Estimated by a model fitted to DFT

- baddeleyite-type HfO2, I_{O}–Ba_{Hf}: estimated HSE06 association energy (neutral pair from neutral constituents, positive = bound) 5.03 eV
- 4H-SiC, In_{C}–F_{C}: ML-predicted HSE06 association energy ((F_{C}–In_{C})′ formed from F_{C}× + In_{C}′, positive = bound) 1.79 eV